## AsAuZr [P-6m2, no. 187]
ML-DFT (r2SCAN) results
minimum unscreened plasma energy over polarizations: 1.65 eV

## Cu4InIr2Pt6 [Pm, no. 6]
ML-DFT (r2SCAN) results
cohesive energy per atom: 5.27 eV atom⁻¹

## Al5HfMgNi [I4mm, no. 107]
ML-DFT (r2SCAN) results
ħω of the lowest plasmon: 16.0 eV

## Al5La2Mg5 [Pmmm, no. 47]
ML-DFT (r2SCAN) results
reflectance at 550 nm: 65.4 %

## B8Mn3Ru2V2W [Pmm2, no. 25]
ML-DFT (r2SCAN) results
spin polarization of the current: -15 %

## Br2FK3 [P-3m1, no. 164]
ML-r2SCAN+rVV10 results
effective mass of holes in the a–b plane: 4.0 m0

## Mg2Sn [Fd-3m, no. 227]
ML-DFT (r2SCAN) results
interband imaginary permittivity ε″ at 3 eV: 26.4

## C3Ca3Te [P-6m2, no. 187]
ML-DFT (r2SCAN) results
constant-volume specific heat capacity at 298 K: 0.499 J g⁻¹ K⁻¹